Estimated by a model fitted to DFT

{"formula": "rhombohedral SrSn2As2 (0001) covered by rhombohedral Sb (0001)", "xc": "surrogate r2SCAN+rVV10", "ideal work of separation (W_sep) [J/m^2]": 0.6}
{"formula": "rhombohedral AgScO2 (0001) covered by MoSi2-type OsAl2 (001)", "xc": "surrogate r2SCAN+rVV10", "ideal work of separation (W_sep) [J/m^2]": 2.72}
{"formula": "rhombohedral LiRhO2 (10-14) covered by cubic PbS (110)", "xc": "surrogate r2SCAN+rVV10", "ideal work of separation (W_sep) [J/m^2]": 1.25}
{"formula": "rhombohedral Cs2O (0001) covered by cubic TbHg (110)", "xc": "surrogate r2SCAN+rVV10", "remark": "this method failed a lab check: work of separation", "ideal work of separation (W_sep) [J/m^2]": 0.42}